{"formula": "monolayer Bi2Se3 on Tl(0001)", "xc": "ML-r2SCAN+rVV10 with HSE06 band edges", "remark": "this method failed a lab check", "barrier height Φ_Bn [eV]": -0.9}